As on Be's site in KBeAs [C2/m] was studied in ML-DD-RSH-CAM (remark: further charges may be stable), where its transition level above valence band (0/-1) equals 1.34 eV.

the amorphous SiO$_2$/HfO$_2$ interface modified by an oxide layer of 75 at.% Lu and 25 at.% Sr on a cation basis was studied in ML-DFT (r2SCAN) (remark: a learned potential made the glass; this method failed a lab check; the HfO2 is largely crystalline), where its threshold shift equals -0.497 V.

Within ML-r2SCAN+rVV10, amorphous In$_{22.2}$Ti$_{9.4}$Sn$_{4.1}$Ca$_{1.9}$O$_{62.3}$ (remark: a learned potential made the glass) is found to have a formation energy of -2.27 eV/atom.

tetragonal CeCuNTe [P4/nmm] was studied in ML-DFT (r2SCAN), where its mean lattice thermal conductivity with one isotope of each element at 300 K by the Boltzmann equation in r2SCAN equals 2.94 W/(m K).

Within ML-DFT (r2SCAN), a (010)-oriented surface of orthorhombic Ta$_5$Ti$_{10}$V$_2$Si [Immm] is found to have a work function of 4.38 eV.

Within ML-r2SCAN+rVV10, a (011)-oriented surface of monoclinic BiMnTeO$_6$ [P2$_1$/c] is found to have a surface energy of 0.95 J/m2.

Within ML-DFT (r2SCAN), amorphous Zr89Y7Te4 oxynitride with 33% N (remark: a learned potential made the glass) is found to have a static dielectric constant of 27.3.

amorphous nickel-silicon-phosphorus (65 at.% Ni, 19 at.% Si and 16 at.% P) was studied in ML-DFT (r2SCAN) (remark: a learned potential made the glass; the modulus is about 15% above a fully relaxed glass's), where its Young's modulus equals 134 GPa.

R-3m MgCN2(11-20) on P42/mnm TiO2(100) was studied in ML-r2SCAN+rVV10 with HSE06 band edges, where its valence offset (film less substrate) equals 1.20 eV.

SrAs(10$\bar{1}$0) (P$\bar{6}$2m) on top of CdS(110) (F$\bar{4}$3m), coincidence cell 2 was studied in ML-r2SCAN+rVV10 with HSE06 band edges, where its valence offset (film less substrate) equals 1.63 eV.

a PrMg(110) (Pm$\bar{3}$m)/Sb$_2$Te$_2$Se(0001) (R$\bar{3}$m) Schottky contact was studied in ML-r2SCAN+rVV10 with HSE06 band edges (remark: this method failed a lab check; 4f levels left out), where its electron barrier equals -0.23 eV.

amorphous Pb$_{17.3}$Bi$_{13.1}$Ge$_{6.3}$Al$_{5.5}$O$_{57.8}$ was studied in ML-DFT (r2SCAN) (remark: a learned potential made the glass), where its static dielectric constant equals 18.2.

Within ML-DFT (r2SCAN), tetragonal La$_5$Au$_2$In [I4/mcm] is found to have an estimated band gap of 0.00 eV.

Within ML-r2SCAN+rVV10 with HSE06 band edges, a Mo$_5$Si$_3$(101) (I4/mcm)/MoS$_2$(0001) (P6$_3$/mmc) Schottky contact (remark: this method failed a lab check) is found to have an electron barrier of 0.58 eV.

CoPd2 [I4/mmm] was studied in ML-DFT (PBEsol), where its phonon-limited resistivity at 300 K equals 2.76 μΩ cm.

Within ML-hybrid DFT (HSE06), monoclinic PdTcO$_4$ [P2$_1$/c] is found to have an estimated band gap of 0.90 eV.

amorphous Si15Ag24Te55Se6 was studied in ML-r2SCAN+rVV10 (remark: a learned potential made the glass), where its Young's modulus equals 30.6 GPa.

Within ML-DFT (r2SCAN), hexagonal Tb$_2$OTeF$_2$ [P6$_3$/m] is found to have a mean electron mass of 2.02 m_e.

amorphous Si63Y19Ca11La7 oxynitride with 34% N was studied in ML-DFT (r2SCAN) (remark: a learned potential made the glass), where its static dielectric constant equals 11.1.

Within ML-HSE06+SOC, the In$_{0.5}$Ga$_{0.5}$As$_{0.0625}$Sb$_{0.9375}$/In$_{0.75}$Al$_{0.25}$As$_{0.5}$P$_{0.5}$ heterojunction grown on In$_{0.6875}$Ga$_{0.3125}$As(001) (remark: this method failed a lab check) is found to have an electron barrier from the first layer into the second of -0.22 eV.

Within ML-DFT (r2SCAN), the Cu(H) alloy at 800 K is found to have a free energy of segregation to grain boundaries of -0.20 eV.

RaBiO2Br [Cmcm] was studied in ML-hybrid DFT (HSE06), where its electronic permittivity equals 3.90.

The (01-18) surface of Sn3GeTe4 [R3m] (from the bulk band edges) was studied in ML-r2SCAN+rVV10, where its ionization energy equals 4.08 eV.

V$_{B}^{0}$ in tetragonal B$_4$COCl$_6$ [P$\bar{4}$2m] (B-rich limit) was studied in ML-r2SCAN+rVV10, where its defect formation energy equals 3.50 eV.